Estimated by a model fitted to DFT

At the surrogate r2SCAN+rVV10 level, Ni(001) on NaCl(110) (rock salt structure) (remark: this method failed a lab check: a work of adhesion's change between two substrates) shows an interface separation energy of 0.74 J m-2. At the surrogate r2SCAN+rVV10 level, HfRu(111) (Pm-3m)/WN(0001) (P-6m2) shows a work of separation per unit area of 5.91 J m-2.